{"compound": "Be4Te3As(102) surface", "space_group": "I-42m", "method": "ML-RPBE", "RPBE adsorption energy of C [eV]": 3.76}
{"compound": "Ag6GaAl", "space_group": "P4/mmm", "method": "ML-DFT-r2SCAN", "ρ(300 K) [μΩ·cm]": 6.6}
{"compound": "Co2PtSi2", "space_group": "P4/mbm", "method": "ML-DFT-r2SCAN", "Drude plasma frequency [eV]": 3.60}
{"compound": "YMnPt6(010) surface", "space_group": "Cmmm", "method": "an ML model of the study of adsorption in HSE06 (starting from r2SCAN's structures)", "adsorption energy E_ads of CO calculated with the HSE06 hybrid functional [eV]": -1.82}
{"compound": "WO3 (001)–Cd (0001) interface", "method": "ML-r2SCAN+rVV10 with HSE06 band edges", "electron injection barrier [eV]": 0.30}
{"compound": "Fr4KF5(100) surface", "space_group": "I4/m", "method": "an ML model of the study of adsorption in HSE06+D4 (starting from r2SCAN's structures)", "CO adsorption energy (HSE06+D4) [eV]": -0.41}
{"compound": "BaZnTi2N4(0001) surface", "space_group": "P6322", "method": "ML-DFT-r2SCAN", "surface formation energy [J/m²]": 1.12}
{"compound": "ZrTiRu4Sn2", "space_group": "P4/mmm", "method": "ML-DFT-HSE06", "estimated band gap [eV]": 0.32}